Estimates, from a fitted model

For each compound: ML-estimated fundamental gap [eV]; ML-estimated shear modulus [GPa]; ML-estimated Debye θ [K]; ML-estimated high-frequency dielectric constant
Y-Pd-Ni-Bi compound YPd0.99Ni0.01Bi: 0.09 40.3 240 20
In0.5AgSe2As0.5: 1.3 14.3 170 11
thallium tin iodide TlSnI3: 1.9 8.0 110 7.2
manganese iron oxide MnFeO2: 2.7 51 460 5.0
cadmium calcium oxide Cd0.99Ca0.01O (Pnma, orthorhombic): 2.4 47.6 340 5.4
Sc2TeSe2: 1.1 29.4 260 9
CdCu2I4: 2.8 9.5 130 4.7
CoS3Sc (Pnma, orthorhombic): 0.72 42.2 380 10
rhodium tungsten oxide Rh2WO6: 1.1 84 450 8
Cs2AgBi0.08Sb0.92Br6: 2.1 9.0 140 5.0
BaNb6V2Cd2O23: 2.8 45.1 390 4.9
Pd0.81Zn0.19S (Fm-3m): 1.1 28.0 260 12
NdCoNO: 0.8 64 370 7.3
HgH4C2IN5: 3.0 6.9 170 3.6
Ba2AlGaS5: 3.6 23.5 260 4.7
AgInS1.7Se0.3O8: 4.0 23.9 310 2.9
Rb2BaH4: 4.4 10.1 200 3.0
Sn3P0.4I0.6O5F: 3.1 18.2 220 4.2
Mg0.3Mn0.7GeN2: 2.7 77 560 5.2
lithium cobalt tin selenide Li2CoSn3Se8 (Fd-3m, cubic): 0.8 18.6 210 9
Co0.9Mn0.1SbO2Cl: 2.7 19.6 240 4.2
TbTlSe4: 1.2 19.0 180 9
As2NiS4: 1.3 17.7 240 8
LuI6C2SeN3: 2.5 6.2 120 4.3